Machine-learning estimates, not calculations

ML-predicted r2SCAN+rVV10 predicts that Pd(111) on MgCO3(10−14) (remark: this method failed a lab check: a work of adhesion's change between two substrates) has a reversible work per unit area to separate the interface into two free surfaces of 0.66 J/m2.

ML-predicted r2SCAN+rVV10 predicts that the CsCl-type TbMg(100)/rock-salt NbN(100) interface has a work per unit area to separate the interface into two free surfaces of 2.47 J/m2.

ML-predicted r2SCAN+rVV10 gives the rhombohedral MgAl2Se4(0001)/hexagonal MgTe(10-10) interface a work per unit area to separate the interface into two free surfaces of 0.16 J/m2.

ML-predicted r2SCAN+rVV10 predicts that the cubic Yb(100)/spinel ZnCr2O4(100) interface (remark: this method failed a lab check: work of separation) has a work per unit area to separate the interface into two free surfaces of 3.1 J/m2.

ML-predicted r2SCAN+rVV10 gives La(111) on NbB(010) (remark: this method has passed no lab check, and failed one on pairs that react) a reversible work per unit area to separate the interface into two free surfaces of 3.09 J/m2.

ML-predicted r2SCAN+rVV10 gives the MgCu2-type YPt2(111)/monoclinic MoO2(010) interface a work per unit area to separate the interface into two free surfaces of 3.46 J/m2.

ML-predicted r2SCAN+rVV10 predicts that Pm-3m NbO(100) on Pn-3m Ag2O(100) (remark: this method failed a lab check: work of separation) has a work per unit area to separate the interface into two free surfaces of 4.37 J/m2.

ML-predicted r2SCAN+rVV10 gives P21/m PbTi3O7(100) on P21/m HfSe3(001) a work per unit area to separate the interface into two free surfaces of 0.3 J/m2.

ML-predicted r2SCAN+rVV10 gives the CsCl-type YbPd(110)/tetragonal CuGaSe2(110) interface (remark: this method failed a lab check: work of separation) a work per unit area to separate the interface into two free surfaces of 1.62 J/m2.

ML-predicted r2SCAN+rVV10 predicts that the hexagonal Pt2Si3(0001)/hexagonal YCu5(10-10) interface has a work per unit area to separate the interface into two free surfaces of 3.14 J/m2.

ML-predicted r2SCAN+rVV10 predicts that the cubic CsAu(110)/orthorhombic GdAlO3(100) interface has a work per unit area to separate the interface into two free surfaces of 0.44 J/m2.

ML-predicted r2SCAN+rVV10 gives P4/nmm ThOSe(001) on R-3m NaHoS2(10-14) a work per unit area to separate the interface into two free surfaces of 0.62 J/m2.

ML-predicted r2SCAN+rVV10 predicts that the tetragonal SrO2(001)/trigonal CaMg2N2(10-11) interface has a work per unit area to separate the interface into two free surfaces of 0.87 J/m2.

ML-predicted r2SCAN+rVV10 predicts that Fe(110) on TiB(210) (FeB structure) (remark: this method has passed no lab check, and failed one on pairs that react) has a reversible work per unit area to separate the interface into two free surfaces of 4.46 J/m2.

ML-predicted r2SCAN+rVV10 predicts that the orthorhombic MgGeN2(010)/tetragonal Bi2O2Se(101) interface has a work per unit area to separate the interface into two free surfaces of 0.77 J/m2.

ML-predicted r2SCAN+rVV10 gives I4/mcm Ir3Si(101) on P-3m1 Ti2O(01-11) a work per unit area to separate the interface into two free surfaces of 4.7 J/m2.